Calculated results with some random noise added

cubic Y2O3, Hf on Y's site next to N on O's site; approximate HSE06 (remark: Hf_Y–N_O(+5) may not be converged); location of ε(+5/+3) above the valence band edge 0.63 eV
cubic CdTe, nearest-neighbour pair of As occupying one Te site and a single Ag atom replacing Cd; approximate HSE06; -1/-2 thermodynamic level (from VBM) 1.22 eV